Estimated by a model fitted to DFT

| Crystal | Functional | Remark | Work of separation [J/m²] |
|---|---|---|---|
| cubic SrTiO3(100) with an orthorhombic VB(010) overlayer | ML-predicted r2SCAN+rVV10 | this method failed a lab check: work of separation | 2.7 |
| orthorhombic LaFeO3(100) with a chalcopyrite CaGeN2(001) overlayer | ML-predicted r2SCAN+rVV10 | - | 1.7 |
| rhombohedral SrNiF6(10-10) with a tetragonal HgCdTe2(100) [zincblende (110)] overlayer | ML-predicted r2SCAN+rVV10 | - | 0.7 |
| fcc Th(100) with a tetragonal Ta3B2(100) overlayer | ML-predicted r2SCAN+rVV10 | - | 3.2 |
| hexagonal TaB2(10-12) with a bcc Cr(100) overlayer | ML-predicted r2SCAN+rVV10 | - | 3.7 |
| P63/mmc Co(10-10) on Pm-3m ZrRh3(111) | ML-predicted r2SCAN+rVV10 | - | 4.2 |
| cubic SrO(100) with a zinc-blende AlSb(110) overlayer | ML-predicted r2SCAN+rVV10 | - | 0.7 |
| rhombohedral RbDyO2(10-14) with a L12 Ni3Si(110) overlayer | ML-predicted r2SCAN+rVV10 | this method failed a lab check: work of separation | 1.8 |
| monoclinic ZnV2O6(201) with a monoclinic NbTe2(20-1) overlayer | ML-predicted r2SCAN+rVV10 | this method failed a lab check: work of separation | 0.3 |
| cubic SrF2(111) with an orthorhombic YGe(001) overlayer | ML-predicted r2SCAN+rVV10 | this method failed a lab check: work of separation | 0.8 |
| fcc Pd(111) with a cubic Mo3Si(111) overlayer | ML-predicted r2SCAN+rVV10 | - | 4.6 |
| cubic TaC(100) with a B2 VTc(110) overlayer | ML-predicted r2SCAN+rVV10 | - | 3.8 |
| tetragonal NbPd3(001) with a L12 ScRh3(100) overlayer | ML-predicted r2SCAN+rVV10 | - | 6.7 |
| orthorhombic CsO(011) with a cubic Fe4N(110) overlayer | ML-predicted r2SCAN+rVV10 | this method failed a lab check: work of separation | 0.5 |
| R-3m LiPb(10-11) on Fm-3m NbC(100) | ML-predicted r2SCAN+rVV10 | - | 1.3 |
| cubic TaC(100) with a cubic La(111) overlayer | ML-predicted r2SCAN+rVV10 | - | 2.5 |